# Neural-network predictions for materials that may not exist

Crystal	Theory	Remark	Work per unit area to separate the interface into two free surfaces [J m⁻²]
V2C(010) (Pbcn) deposited on SnF3(100) (Fm-3m)	ML-r2SCAN+rVV10	this method failed a lab check	2.53
Pt2Si(112) (I4/mmm) deposited on GaP(110) (F-43m)	ML-r2SCAN+rVV10	this method failed a lab check	1.84
NdPt2(110) (Fd-3m) deposited on SrTiN2(001) (P4/nmm), coincidence cell 2	ML-r2SCAN+rVV10	this method failed a lab check	1.61
TiN(100) (Fm-3m) deposited on K2HgO2(001) (I4/mmm)	ML-r2SCAN+rVV10	this method failed a lab check	0.48
HfO2(100) (P42/nmc) deposited on TmOI(001) (P4/nmm), coincidence cell 2	ML-r2SCAN+rVV10	this method failed a lab check	0.38
Sr2Ta2O7(010) (Cmcm) deposited on IrSi(011) (Pnma)	ML-r2SCAN+rVV10	this method failed a lab check	1.16
Al(110) (Fm-3m) deposited on Cu2HgSiTe4(001) (I-42m)	ML-r2SCAN+rVV10	this method failed a lab check	0.94
Ti(0001) (P63/mmc) deposited on BaSiO3(001) (P212121)	ML-r2SCAN+rVV10	this method failed a lab check	1.21
ScAuSn(100) (F-43m) deposited on Si(111) (Fd-3m)	ML-r2SCAN+rVV10	this method failed a lab check	2.22
BP(110) (F-43m) deposited on UO3(110) (Pm-3m), coincidence cell 2	ML-r2SCAN+rVV10	this method failed a lab check	1.43
WO3(001) (P4/nmm) deposited on MoSe2(0001) (P63/mmc)	ML-r2SCAN+rVV10	this method failed a lab check	0.25
BeO(10-10) (P63mc) deposited on Pb2OClF(001) (Cmme)	ML-r2SCAN+rVV10	this method failed a lab check	0.76
PtSb(10-11) (P63/mmc) deposited on BAlP(100) (F-43m)	ML-r2SCAN+rVV10	this method failed a lab check	2.40
TaAs2(10-1) (C2/m) deposited on Cu3Sn(021) (Pmmn)	ML-r2SCAN+rVV10	this method failed a lab check	1.39
Au(111) (Fm-3m) deposited on InP(111)A (F-43m), coincidence cell 2	ML-r2SCAN+rVV10	this method failed a lab check	1.63
Pnma Co2Si(100) on P-3m1 MgO2H2(0001)	ML-r2SCAN+rVV10	this method failed a lab check	0.91
IrO2(100) (P42/mnm) deposited on YGe(010) (Cmcm)	ML-r2SCAN+rVV10	this method failed a lab check	4.20
I4/mmm NbPd3(001) on Fm-3m MgO(100), fit 2	ML-r2SCAN+rVV10	this method failed a lab check	1.12
ZnSnAs2(110) (I-42d) deposited on GaSb(111)A (F-43m)	ML-r2SCAN+rVV10	this method failed a lab check	1.05
TiN(100) (Fm-3m) deposited on Re(10-10) (P63/mmc)	ML-r2SCAN+rVV10	this method failed a lab check	2.85
YSe(100) (Fm-3m) deposited on RuAl(110) (Pm-3m), coincidence cell 3	ML-r2SCAN+rVV10	this method failed a lab check	2.30
VN(100) (Fm-3m) deposited on Al(100) (Fm-3m)	ML-r2SCAN+rVV10	this method failed a lab check	1.47
MgPd(110) (Pm-3m) deposited on MgI2(0001) (P-3m1)	ML-r2SCAN+rVV10	this method failed a lab check	0.31
NiGe(001) (Pnma) deposited on La2Si2O7(001) (P21/c)	ML-r2SCAN+rVV10	this method failed a lab check	0.96